Estimated by a model fitted to DFT

formula, method, remark, work of separation [J/m²]
R-3m LaSb5O12(10-14) on a P-4m2 AlGaAs2(100) [zincblende (110)] substrate, estimated r2SCAN+rVV10, -, 1.6
R-3m HgIn(01-12) on a P6/mmm vanadium diboride (10-12) substrate, estimated r2SCAN+rVV10, -, 2.4
Fm-3m Ir2P(111) on Fm-3m Al(110), estimated r2SCAN+rVV10, -, 3.9
Fd-3m LaNi2(111) on a P63/mmc Ti2GaN(0001) substrate, estimated r2SCAN+rVV10, -, 3
Pnma dicobalt silicide (101) on a F-43m cadmium sulfide (111)A substrate, estimated r2SCAN+rVV10, this method failed a lab check: work of separation, 1.6
Pm-3m YPd3(111) on an I4/mcm Ta5Ge3(101) substrate, estimated r2SCAN+rVV10, -, 3.3
sodium(110) on polar orthorhombic hafnia-type zirconia(100), estimated r2SCAN+rVV10, this method failed a lab check: a work of adhesion's change between two substrates, 0.9
P2/c ScNbO4(110) on Pm-3m CsCl(110), estimated r2SCAN+rVV10, -, 0.4
Pm-3m TiIr3(110) on a R-3m Bi2Te2Se(0001) substrate, estimated r2SCAN+rVV10, this method failed a lab check: work of separation, 2.1
P63/mmc ruthenium(0001) on a P63/mmc lithium peroxide (10-10) substrate, estimated r2SCAN+rVV10, this method failed a lab check: work of separation, 0.7
Pmn21 tungsten ditelluride (001) on a F-43m copper(I) iodide (100) substrate, estimated r2SCAN+rVV10, this method failed a lab check: work of separation, 0.3
P-3m1 CaZn2P2(0001) on C2/m Y2Si2O7(110), estimated r2SCAN+rVV10, -, 1
Cmcm SrSn(010) on a Fm-3m scandium dodecaboride (111) substrate, estimated r2SCAN+rVV10, -, 2.2
P63/mmc molybdenum disulfide (0001) on a F-43m silicon carbide (111)A substrate, estimated r2SCAN+rVV10, -, 1.1
P42/nmc Nb4O5(201) on a P63/mmc gallium selenide (0001) substrate, estimated r2SCAN+rVV10, this method failed a lab check: work of separation, 0.5
Pnma hafnium monosilicide (001) on a F-43m zinc sulfide (110) substrate, estimated r2SCAN+rVV10, this method failed a lab check: work of separation, 1.2